Formula; Space group; Theory; Result
Co(0001) on BaWO4(001) (scheelite structure); -; ML-r2SCAN+rVV10 with HSE06 band edges; Schottky barrier height for electrons 2.02 eV
Y3Ga9Ag2; Immm; ML-r²SCAN; estimated electronic band gap 0.00 eV